Rough figures, taken from calculations and perturbed at random

- diamond cubic elemental silicon (Fd-3m), F–Se complex (F(i)–Se(Si)): approximate HSE binding energy Eb (isolated defects minus complex) for Fermi energy at the valence band edge -0.14 eV
- scandium sesquioxide (Ia-3), migration of the La interstitial, bixbyite, 3+ charge state: approximate r²SCAN energy barrier for three-dimensional migration 3.39 eV
- beta-trisilicon tetranitride, Ge–B complex (Ge(Si)–B(Si)): approximate HSE binding energy Eb (isolated defects minus complex) for B(Si)^0 + Ge(Si)^0 -> (B(Si)–Ge(Si))^0 0.11 eV
- β-gallium sesquioxide (C2/m), H–Be complex (H(i)–Be(Ga)): approximate HSE binding energy Eb (isolated defects minus complex) for Be(Ga)^- + H(i)^+ -> (Be(Ga)–H(i))^0 1.05 eV
- gallium mononitride (P6_3mc), Ga-vacancy-assisted migration of Ga-site Ge, wurtzite, 2- charge state: approximate r²SCAN migration barrier within the (0 0 1) plane 2.71 eV
- ordered Hf0.5Zr0.5O2 (Pc), Ti–La complex (Ti(Hf)–La(Hf)), alloy in an ordered configuration: approximate HSE (remark: the host may rearrange around La_Hf–Ti_Hf(+1); the host may rearrange around La_Hf–Ti_Hf(+2)) (+/2+) CTL above the VBM 0.43 eV
- m-zirconium(IV) oxide, vacancy–F complex (V(O)–F(O)): approximate HSE (2+/3+) CTL above the VBM 3.43 eV
- 4H-SiC (P63mc), Mg on Si's site next to P on Si's site: approximate HSE binding energy Eb (isolated defects minus complex) for Mg(Si)^- + P(Si)^+ -> (Mg(Si)–P(Si))^0 1.02 eV
- zinc monoselenide (F-43m), Zn-vacancy-assisted migration of Zn-site Sc, zinc-blende, 1- charge state: approximate HSE energy barrier for three-dimensional migration 1.21 eV
- 2H-tungsten(IV) selenide (P6_3/mmc), vacancy–Ta complex (V(Se)–Ta(W)): approximate HSE binding energy Eb (isolated defects minus complex) for Ta(W)^- + V(Se)^0 -> (Ta(W)–V(Se))^- 0.04 eV
- wurtzite zinc monoxide, Li–Na complex (Li(i)–Na(Zn)): approximate HSE (remark: a level of Na_Zn may be missing) binding energy Eb (isolated defects minus complex) for Fermi energy at the valence band edge 1.08 eV
- hafnon (hafnium(IV) silicate), Si–P complex (Si(Hf)–P(Si)): approximate HSE (remark: P_Si–Si_Hf(-4) may not be converged; P_Si–Si_Hf(-5) can rearrange into a lower defect; P_Si–Si_Hf(-5) may not be converged; the host may rearrange around P_Si–Si_Hf(-4)) (5-/4-) CTL above the VBM 6.21 eV